Approximate values from a learned model for known or invented materials (not calculations)

Calculations on the Mg(0001)–1L WSSe (S side down) interface with ML-r2SCAN+rVV10 yield a Wad (unrelaxed) of 0.53 J m⁻².
With ML-r2SCAN meta-GGA, we obtain for LuCu4Be intermetallic [P-6m2] a compression modulus of 126 GPa.